ML estimates (not simulated directly)

Task: estimate the ML-r2SCAN and r2SCAN+rVV10 result for monoclinic sodium tetrafluoroantimonate (space group P21/c, No. 14).
Answer: ε∞ 2.42

Task: estimate the ML-HSE06 result for FrCdAs (space group P4/nmm).
Answer: ε∞ 8.6

Task: estimate the ML-r2SCAN and r2SCAN+rVV10 result for triclinic Cs5Sn2Te8At2Pb2 (space group P-1, No. 2).
Answer: ε∞ 6.23

Q: What does ML-r2SCAN and r2SCAN+rVV10 give for tetragonal Ba6Ho2Se3O6 (space group P4/nmm, No. 129)?
A: The ε∞ is 4.51.